Q: What does ML-r2SCAN+rVV10 give for orthorhombic CaCuLaSe$_3$(100) (Pnma) (from the bulk band edges)?
A: The ionisation energy is 5.27 eV.

Task: estimate the ML-r2SCAN+rVV10 result for LuGeTe$_3$ in bilayer form (remark: this method failed a lab check).
Answer: work of adhesion 0.281 J m-2

Q: What does ML-DFT (r2SCAN) give for orthorhombic ordered Mg$_{0.75}$Zn$_{0.25}$Te (Pmn2$_1$)?
A: The E$_f$ is -0.92 eV atom⁻¹.

Q: What does ML-RPBE give for monoclinic Ti$_7$Tl$_3$(510) (C2/m)?
A: The CO adsorption energy (RPBE) is -2.69 eV.

Task: estimate the ML-hybrid DFT (HSE06) result for hexagonal GeHfIn$_2$Te$_6$ (P$\bar{6}$2m).
Answer: estimated electronic band gap 0.21 eV

Task: estimate the ML-DFT (r2SCAN) result for Ca10Co3Pd3 (Pmma).
Answer: plasma energy ħω_p 1.77 eV

Q: What does an ML model of a learned potential give for amorphous Se97Ta3 oxynitride with 36% N?
A: The specific mass is 3.86 g/cm^3.

Task: estimate the ML-r2SCAN with HSE06's shift result for non-crystalline K$_{0.96}$Te$_{0.04}$O$_{0.56}$ (remark: a learned potential made the glass; this method failed a lab check).
Answer: estimated Tauc band gap 2.77 eV

Q: What does ML-hybrid DFT (HSE06) give for the (101) surface of C5H6N3NaS7 (P21/m) (from the bulk band edges)?
A: The ionisation energy is 6.22 eV.

Q: What does ML-DFT (r2SCAN) give for trigonal Co$_{13}$GaNdRh$_3$ (P$\bar{3}$m1)?
A: The bulk modulus K is 171 GPa.

Q: What does ML-r2SCAN+rVV10 give for trigonal H$_2$OZn (P3m1)?
A: The shear modulus G is 13.4 GPa.

Q: What does ML-DFT (r2SCAN) give for triclinic O$_7$P$_2$V(121) (P$\bar{1}$)?
A: The surface energy σ is 0.75 J m-2.

Q: What does ML-DFT (r2SCAN) give for cubic CuInPdZr(111) (F$\bar{4}$3m)?
A: The surface energy σ is 1.65 J m-2.

Q: What does ML-r2SCAN+rVV10 with HSE06 band edges give for cubic GaSb(100) on cubic GaP(100)?
A: The valence band offset ΔE$_v$ (positive if lower in GaP) is 0.89 eV.

Task: estimate the ML-DFT (r2SCAN) result for triclinic P$_4$RhSi$_4$ (P1).
Answer: plasma energy ħω_p 2.83 eV

Q: What does ML-DFT (r2SCAN) give for a neutral nitrogen monovacancy in orthorhombic HoN$_3$W (Pna2$_1$) (N-rich conditions)?
A: The ΔE$_f$ is 2.13 eV.

Q: What does ML-r2SCAN+rVV10, from the Fermi surface give for monoclinic CNb$_4$Te$_5$ (C2/m)?
A: The average Drude plasma frequency is 2.20 eV.

Q: What does ML-DFT (r2SCAN) give for rhombohedral C$_3$OS$_3$Sc$_8$ (R$\bar{3}$m)?
A: The E$_f$ is -1.65 eV atom⁻¹.

Q: What does ML-DFT (r2SCAN) give for a dilute La solute in Ir (Fm-3m)?
A: The solution enthalpy referenced to the pure solute element is 1.77 eV.

Q: What does ML-DFT (r2SCAN) give for tetragonal Au$_2$Ca$_3$Y (P4/mmm)?
A: The plasma energy ħω_p is 3.95 eV.

Task: estimate the ML-r2SCAN+rVV10, quasi-harmonic to first order result for trigonal O$_{15}$Sr$_5$Ta$_4$ (P$\bar{3}$c1).
Answer: α$_V$/3 at 300 K (r2SCAN) 10.5 ppm/°C

Task: estimate the ML-r2SCAN+rVV10 result for I41/amd Mo2N(001) on Fm-3m NaBr(100) (remark: this method failed a lab check).
Answer: interfacial work of separation 0.58 J m-2

Task: estimate the ML-DFT (r2SCAN) result for triclinic lithium cadmium borate (LiCdBO$_3$) (P$\bar{1}$).
Answer: high-frequency dielectric constant ε$_∞$ 3.13

Q: What does ML-r2SCAN+U give for monoclinic AgF$_6$NiTl (C2/c) (remark: without LO-TO splitting)?
A: The highest phonon wavenumber at q = 0 (without LO–TO splitting) is 451 1/cm.